Crystal  Method  Remark  Metal gate effective work function [eV]
a-ZrO2–Bi3Ru interface  ML-DFT-r2SCAN  a learned potential made the glass; this method failed a lab check  4.3
a-ZrO2–crystalline NbVN2 interface, interfacial oxygen 4.5 nm⁻²  ML-DFT-r2SCAN  a learned potential made the glass; this method failed a lab check  4.9
a-ZrO2–MnZr interface  ML-DFT-r2SCAN  a learned potential made the glass; this method failed a lab check  3.7
a-HfO2–crystalline GaN interface  ML-DFT-r2SCAN  a learned potential made the glass; this method failed a lab check  4.1
a-SiO2–PbSi interface  ML-DFT-r2SCAN  a learned potential made the glass; this method failed a lab check  3.9
a-ZrO2–Ta3Cr interface  ML-DFT-r2SCAN  a learned potential made the glass; this method failed a lab check  3.9
RhIr on amorphous SiO2  ML-DFT-r2SCAN  a learned potential made the glass; this method failed a lab check  4.7
a-Al2O3–crystalline WZr interface, interfacial oxygen 2 nm⁻²  ML-DFT-r2SCAN  a learned potential made the glass; this method failed a lab check  3.8
a-ZrO2–Zr3Be interface, interfacial oxygen 4.5 nm⁻²  ML-DFT-r2SCAN  a learned potential made the glass; this method failed a lab check  3.6
a-ZrO2–crystalline CdNb interface  ML-DFT-r2SCAN  a learned potential made the glass; this method failed a lab check  3.7
a-HfO2–Ta3Re interface  ML-DFT-r2SCAN  a learned potential made the glass; this method failed a lab check  3.8
a-Al2O3–Ir3Lu interface, interfacial oxygen 4.5 nm⁻²  ML-DFT-r2SCAN  a learned potential made the glass; this method failed a lab check  4.6
a-Al2O3–Zr3Mo interface, interfacial oxygen 2 nm⁻²  ML-DFT-r2SCAN  a learned potential made the glass; this method failed a lab check  3.7
AgOs on amorphous SiO2  ML-DFT-r2SCAN  a learned potential made the glass; this method failed a lab check  3.9
a-Al2O3–GaSb interface  ML-DFT-r2SCAN  a learned potential made the glass; this method failed a lab check  4.1
crystalline WZr on amorphous Al2O3  ML-DFT-r2SCAN  a learned potential made the glass; this method failed a lab check  3.8
a-HfO2–Lu3Hf interface  ML-DFT-r2SCAN  a learned potential made the glass; this method failed a lab check  3.3
a-HfO2–Co3Ga interface, interfacial oxygen 4.5 nm⁻²  ML-DFT-r2SCAN  a learned potential made the glass; this method failed a lab check  4.8
a-HfO2–Be3Ni interface  ML-DFT-r2SCAN  a learned potential made the glass; this method failed a lab check  3.6
a-HfO2–crystalline Ti3VN4 interface  ML-DFT-r2SCAN  a learned potential made the glass; this method failed a lab check  3.8
a-ZrO2–crystalline Ir3Tl interface, interfacial oxygen 7 nm⁻²  ML-DFT-r2SCAN  a learned potential made the glass; this method failed a lab check  5.7
a-SiO2–crystalline HfTiC2 interface  ML-DFT-r2SCAN  a learned potential made the glass; this method failed a lab check  4.5
a-ZrO2–BaGa interface  ML-DFT-r2SCAN  a learned potential made the glass; this method failed a lab check  3.5
a-HfSiO4–TiTl interface, interfacial oxygen 4.5 nm⁻²  ML-DFT-r2SCAN  a learned potential made the glass; this method failed a lab check  4.3
crystalline Zr3Mg on amorphous ZrO2 with 7 O/nm² between them  ML-DFT-r2SCAN  a learned potential made the glass; this method failed a lab check  3.5
a-HfO2–largely disordered AuZr interface, interfacial oxygen 2 nm⁻²  ML-DFT-r2SCAN  a learned potential made the glass; this method failed a lab check  3.7
TaTi on amorphous HfO2 with 4.5 O/nm² between them  ML-DFT-r2SCAN  a learned potential made the glass; this method failed a lab check  3.7
a-HfSiO4–Ga3Ti interface  ML-DFT-r2SCAN  a learned potential made the glass; this method failed a lab check  4.3
crystalline WYN2 on amorphous HfSiO4 with 7 O/nm² between them  ML-DFT-r2SCAN  a learned potential made the glass; this method failed a lab check  4.2
a-HfO2–ReAl interface  ML-DFT-r2SCAN  a learned potential made the glass; this method failed a lab check  3.7
a-ZrO2–largely disordered HfPt interface, interfacial oxygen 4.5 nm⁻²  ML-DFT-r2SCAN  a learned potential made the glass; this method failed a lab check  3.7
a-SiO2–CaTa interface  ML-DFT-r2SCAN  a learned potential made the glass; this method failed a lab check  3.0